Rough figures, taken from calculations and perturbed at random

compound  space group  system  theory  remark  result
wurtzite GaN  P63mc  Al on Ga's site next to Be on Ga's site  approximate HSE06  -  binding energy with pair and constituents neutral -0.06 eV
β-Ga2O3  -  one H atom in an interstitial position next to F occupying one O site  approximate HSE06  -  association energy for F_O(+1) + H_i(+1) → F_O–H_i(+2) -0.36 eV
HfO2  Pca21  Ta substituting for Hf  approximate HSE06  some electrons of Ta_Hf(-3) may be the host's own  distance of the -1/-3 level below the conduction band 0.23 eV
α-Al2O3  -  complex of Y at an Al site and an O_i interstitial  approximate HSE06  -  energy lowering upon pairing, Y_Al(+1) + O_i(+1) → Y_Al–O_i(+2) 0.46 eV
wurtzite AlN  P63mc  boron in place of one aluminum atom next to a V_Al vacancy  approximate HSE06  B_Al–v_Al can rearrange into a lower defect  thermodynamic charge transition level (0/-1) from the valence band 2.3 eV
h-BN  -  N substituting for B beside C replacing a B atom  approximate HSE06  -  +2/+1 level below the conduction band minimum 5.04 eV
zinc-blende SiGe  -  Ga substituting for Si paired with substitutional Ga on the Si sublattice, an ordered alloy  approximate HSE06  -  binding energy for all-neutral constituents -0.08 eV
bixbyite In2O3  -  interstitial H atom directly beside the Mo_In substitutional defect  approximate HSE06  -  binding energy at E_F = the conduction band's bottom -0.37 eV
Y3Al5O12  -  Si interstitial carrying total charge +2, garnet  approximate r2SCAN  1 of the search's elastic bands or relaxations gave no result, which could hide a lower path; In r2SCAN a form with the displaced host atom further from the guest, or the host further rearranged, lies up to 0.4 eV below the lowest compact form  migration energy (in all three dimensions) 1.65 eV
silicon  -  single Al atom replacing Si and a single Co interstitial side by side  approximate HSE06  -  neutral binding energy 1.54 eV
m-ZrO2  -  V_O vacancy beside substitutional silicon on the zirconium sublattice  approximate HSE06  -  fixed-charge binding energy for Si_Zr(-1) + v_O(0) → Si_Zr–v_O(-1) 0.64 eV
4H-SiC  P63mc  Al on Si's site next to interstitial F  approximate HSE06  at or just beyond a band edge in HSE06  thermodynamic +1/0 level above the valence band -0.02 eV
rock-salt MgO  -  B atom occupying a Mg site paired with a Ti atom occupying a Mg site  approximate HSE06  B_Mg–Ti_Mg can rearrange into a lower defect  location of ε(+2/+1) above the valence band edge 5.45 eV
cubic Y2O3  Ia-3  Al on Y's site next to Zr on Y's site  approximate HSE06  -  energy of the +1/0 transition above the valence band top 5.14 eV
α-quartz SiO2  P3221  B_Si-Zr_Si pair  approximate HSE06  -  binding energy (positive if they attract) (Fermi level at the conduction band's bottom) 0.2 eV
YF3  Pnma  migration of interstitial platinum, orthorhombic, charge 0  approximate HSE06  -  migration barrier (along [0 1 0]) 1.06 eV
C  Fd-3m  Ge on C's site next to N on C's site  approximate HSE06  -  pair binding energy at total charge +1 1.31 eV
wurtzite BeO  -  complex of F occupying one O site and F substituting for O at nearest-neighbour separation  approximate HSE06  -  binding energy (positive if they attract) (F_O(-1) + F_O(-1) → F_O–F_O(-2)) 0.87 eV
sphalerite-type CdTe  -  Cl on the Te sublattice directly beside the Ga-on-Cd substitution  approximate HSE06  -  stabilization energy of the pair in Cl_Te(+1) + Ga_Cd(+1) → Cl_Te–Ga_Cd(+2) -0.57 eV
zinc-blende GaAs  -  Ga substituting for As in the first coordination shell of interstitial Li  approximate HSE06  -  binding energy (positive if they attract) (Ga_As(0) + Li_i(+1) → Ga_As–Li_i(+1)) 0.18 eV
bulk 2H-WSe2  -  P substituting for Se paired with a Se vacancy  approximate HSE06  -  0/-1 thermodynamic level (from VBM) 0.59 eV
Hf0.5Zr0.5O2 in hafnia's polar orthorhombic form, with Hf and Zr in alternate (001) planes  -  W on the Hf sublattice paired with the O interstitial at nearest-neighbour distance  approximate HSE06  W_Hf–O_i(-5) may not be converged; some electrons of W_Hf–O_i(-5) may be the host's own; some electrons of W_Hf(-3) may be the host's own  defect-pair binding energy for W_Hf(-3) + O_i(-2) → W_Hf–O_i(-5) 0.25 eV
diamond-cubic Ge  Fd-3m  vacancy of Ge next to interstitial F  approximate HSE06  -  complex binding energy, v_Ge(0) + F_i(+1) → v_Ge–F_i(+1) 2.21 eV
ZrSiO4  -  +2 state of interstitial W, zircon-type, unpaired electrons: 2  approximate r2SCAN  If the spin changes on the way, to 0 unpaired electrons, the barrier in r2SCAN could be as low as 0.99 eV; If the spin changes on the way, to 0 unpaired electrons, the barrier in HSE06 could be as low as 1.05 eV  hopping barrier for long-range diffusion (along [0 0 1]) 1.35 eV
zinc-blende InP  F-43m  Sn substituting for In next to a single In vacancy  approximate HSE06  Sn_In–v_In(0) can rearrange into a lower defect; Sn_In–v_In can rearrange into a lower defect; v_In(0) can rearrange into a lower defect; the host may rearrange around v_In(0); v_In can rearrange into a lower defect  binding energy for all-neutral constituents 1.5 eV
beta-Si3N4  P63/m  P on Si's site  approximate HSE06  some electrons of P_Si(-3) may be the host's own  -1/-3 thermodynamic level (from VBM) 4.66 eV
hafnon, HfSiO4  -  N_O-N_O pair  approximate HSE06  -  binding energy for N_O(0) + N_O(0) → N_O–N_O(0) 1.22 eV
alpha-quartz GeO2  -  V_Ge-H_i pair  approximate HSE06  v_Ge–H_i(-3) may not be converged; v_Ge–H_i can rearrange into a lower defect  ε(-1/-3) referenced to the valence band edge 4.51 eV
fluorite CaF2  -  empty F lattice site with the O-on-F substitution as its nearest neighbour  approximate HSE06  -  ε(-1/-2) − E_V 9.16 eV
anatase TiO2  I41/amd  Nb occupying one Ti site adjacent to the Ti vacancy  approximate HSE06  the host may rearrange around Nb_Ti–v_Ti(+2); the host may rearrange around v_Ti(0)  binding energy (positive if they attract) (Fermi level at the host's own trapped hole's level) 0.43 eV
molybdenite (MoS2)  P63/mmc  1NN complex of the P-on-S substitution with Ti occupying one Mo site  approximate HSE06  -  binding energy for all-neutral constituents -0.34 eV